Surrogate-model predictions

1. orthorhombic ZrTe5 (010) on top of hexagonal Pt2Si3 (0001): ML-estimated r2SCAN+rVV10 separation work 0.9 J/m²
2. orthorhombic Cr3C2 (001) on top of orthorhombic PdGe (101): ML-estimated r2SCAN+rVV10 separation work 3.3 J/m²
3. antiperovskite Ti3AlN (110) on top of cubic YPt3 (111): ML-estimated r2SCAN+rVV10 separation work 4.2 J/m²
4. Mg(0001) on HfSiO4(101) (zircon structure): ML-estimated r2SCAN+rVV10 (remark: this method failed a lab check: a work of adhesion's change between two substrates) ideal work of separation (W_sep) 1.3 J/m²
5. B2 TiRe (110) on top of orthorhombic AlGaN2 (100) [wurtzite (11-20)]: ML-estimated r2SCAN+rVV10 (remark: this method failed a lab check: work of separation) separation work 3.1 J/m²
6. tetragonal TiGa3 (112) on top of monoclinic AlGa3N4 (010) [wurtzite (11-20)]: ML-estimated r2SCAN+rVV10 (remark: this method failed a lab check: work of separation) separation work 2.3 J/m²
7. hexagonal Na3P (0001) on top of orthorhombic Sr2Si (010): ML-estimated r2SCAN+rVV10 separation work 0.9 J/m²
8. tetragonal Ta5Si3 (211) on top of cubic TmAu (110): ML-estimated r2SCAN+rVV10 separation work 2.9 J/m²
9. cubic BaNbO3 (111) on top of cubic SrMg (111): ML-estimated r2SCAN+rVV10 separation work 2.1 J/m²
10. rhombohedral CsICl2 (10-11) on top of tetragonal BaWO4 (101): ML-estimated r2SCAN+rVV10 separation work 0.3 J/m²
11. Ti2N (111) (anti-rutile type)–La (111) interface: ML-estimated r2SCAN+rVV10 (remark: this method has passed no lab check, and failed one on pairs that react) ideal work of separation (W_sep) 2.2 J/m²
12. cubic Ca (111) on top of rock-salt PaN (100): ML-estimated r2SCAN+rVV10 separation work 1.3 J/m²
13. cubic LuS (100) on top of rhombohedral BaSiF6 (11-20): ML-estimated r2SCAN+rVV10 (remark: this method failed a lab check: work of separation) separation work 0.6 J/m²
14. kesterite Cu2ZnGeTe4 (001) on top of cubic Ge (100): ML-estimated r2SCAN+rVV10 separation work 1.1 J/m²
15. hexagonal Pt2Ge (11-21) on top of bcc Na (111): ML-estimated r2SCAN+rVV10 separation work 1.7 J/m²
16. P42/nmc ZrO2(100) on Pa-3 FeS2(100): ML-estimated r2SCAN+rVV10 separation work 0.5 J/m²